Values estimated by a neural network.

At the ML-r2SCAN level, Cu3Ag (space group Cmmm, orthorhombic) shows a plasma frequency of 8.72 eV.
According to ML-r2SCAN, Nb6Te6PdW (space group Cmmm) has a plasma frequency of 1.83 eV.
According to ML-r2SCAN, SnPt2Zn (space group I4/mmm, tetragonal) has a plasma frequency of 6.72 eV.
According to ML-r2SCAN, Y2MnCu4Ge7Pd2 (space group F-43m, cubic) has a plasma frequency of 3.79 eV.